Machine-learning estimates for known or invented materials

Task: estimate the ML-r2SCAN+rVV10 result for Hg18Ge2PtSeS21 in P21/m, no. 11.
Answer: mean lattice thermal conductivity with one isotope of each element at 300 K by the Boltzmann equation in r2SCAN 0.35 W/(m K)